Crystal & Symmetry & Theory & Stiffness matrix element C11 [GPa] \\
\hline
CdInBi2 & P4/mmm & ML-r2SCAN+rVV10 & 61 \\
NbPdPtGa & Pmmm & ML-r²SCAN & 258 \\
TmMoO4 & P-1 & ML-r2SCAN+U & 274 \\
Ca₆Al₇Zn₄Cu₇ & R3̄m & ML-r²SCAN & 122 \\
ScMgBi & P4/nmm & ML-r²SCAN & 84 \\
Ba₄MgRh₇Ge₈ & P4̄2m & ML-r²SCAN & 134 \\
Cu3TiFe4O12 & Im-3 & ML-r2SCAN+U & 348 \\
MgZn2P2 & P-3m1 & ML-r²SCAN & 159 \\
La₆AsSe₃Sb₂ & C2/m & ML-r2SCAN+rVV10 & 128 \\
Mn4HfNi5 & P4/mmm & ML-r²SCAN & 227 \\
Mg₇AlAg₄Au₂ & I4̄ & ML-r²SCAN & 110 \\
LaMg₈Ni₄ & I4/mmm & ML-r²SCAN & 132 \\
Ca₄Mg₇Cu₃Ir₂ & Immm & ML-r²SCAN & 77 \\
Zr₃US₂ & I4/mmm & ML-r²SCAN & 177 \\
La₃RuAl₃Ge₂ & C2/m & ML-r²SCAN & 110 \\
Zr₂CoPt & Amm2 & ML-r²SCAN & 197 \\